| formula | symmetry | case | method | remark | result |
|---|---|---|---|---|---|
| PtS | P42/m | interstitial P | an ML model of the study of a defect (r2SCAN, against HSE06's band edges) | further charges may be stable | formation energy of the defect with the Fermi level at mid-gap, under growth conditions that favour it 2.96 eV |
| IrSc3O6 | R-3 | Hf at the Ir position (HfIr) | an ML model of the study of a defect (r2SCAN, against HSE06's band edges, with one trapped carrier's self-interaction removed) | further charges may be stable | formation energy of the defect with the Fermi level at mid-gap, under growth conditions that favour it 1.03 eV |
| lanthanum chromite | P21/m | vanadium at the Cr position, in the growth that favours it most | ML-r2SCAN with HSE06 band edges | further charges may be stable | defect formation energy with EF halfway between the VBM and CBM 0.23 eV |
| Zn2OSe | P-4m2 | O vacancy (VO), in the growth that favours it most | ML-r2SCAN+rVV10 with HSE06 band edges | further charges may be stable | defect formation energy with EF halfway between the VBM and CBM 0.53 eV |
| In5Lu3O12 | Ia-3d | In-on-Lu antisite (InLu), in the growth that favours it most | ML-r2SCAN with HSE06 band edges | further charges may be stable | defect formation energy with EF halfway between the VBM and CBM 0.75 eV |
| TaMgLaSrO6 | Pc | Tm at the Mg position (TmMg), in the growth that favours it most | ML-r2SCAN with HSE06 band edges | further charges may be stable | defect formation energy with EF halfway between the VBM and CBM -0.87 eV |
| MgTe | F-43m | Tl on Mg's site | an ML model of the study of a defect (r2SCAN+rVV10, against HSE06's band edges) | further charges may be stable | formation energy of the defect with the Fermi level at mid-gap, under growth conditions that favour it 0.82 eV |
| Al2Sr5Sb6 | Pnma | N at the Sb position (NSb), in the growth that favours it most | ML-r2SCAN+rVV10 with HSE06 band edges | further charges may be stable | defect formation energy with EF halfway between the VBM and CBM 2.59 eV |
| GaIn2Cu3Se6 | C2 | Ag at the Cu position (AgCu) | an ML model of the study of a defect (r2SCAN, against HSE06's band edges) | further charges may be stable | formation energy of the defect with the Fermi level at mid-gap, under growth conditions that favour it 0.09 eV |
| CaGaO(BO3) | Ccc2 | interstitial Fe, in the growth that favours it most | ML-r2SCAN with HSE06 band edges | further charges may be stable | defect formation energy with EF halfway between the VBM and CBM 1.72 eV |
| germanium disulfide | Pm-3m | S vacancy (VS) | an ML model of the study of a defect (r2SCAN, against HSE06's band edges) | further charges may be stable | formation energy of the defect with the Fermi level at mid-gap, under growth conditions that favour it 0.60 eV |
| CoHfSb | F-43m | B at an interstitial site (B_{i}) | an ML model of the study of a defect (r2SCAN, against HSE06's band edges) | further charges may be stable | formation energy of the defect with the Fermi level at mid-gap, under growth conditions that favour it 3.81 eV |
| yttrium tantalate | C2/c | W at the Ta position (WTa), in the growth that favours it most | ML-r2SCAN with HSE06 band edges | further charges may be stable | defect formation energy with EF halfway between the VBM and CBM -0.43 eV |
| scandium(III) sulfide | Fddd | Nd at the Sc position (NdSc) | an ML model of the study of a defect (r2SCAN, against HSE06's band edges, with one trapped carrier's self-interaction removed) | further charges may be stable | formation energy of the defect with the Fermi level at mid-gap, under growth conditions that favour it 0.77 eV |
| Al4CdAs4Se | R3m | Se-on-As antisite (SeAs), in the growth that favours it most | ML-r2SCAN with HSE06 band edges | further charges may be stable | defect formation energy with EF halfway between the VBM and CBM 0.20 eV |
| ZnCa2N2 | I4/mmm | Cl at an interstitial site (Cl_{i}), in the growth that favours it most | ML-r2SCAN with HSE06 band edges | further charges may be stable | defect formation energy with EF halfway between the VBM and CBM 3.96 eV |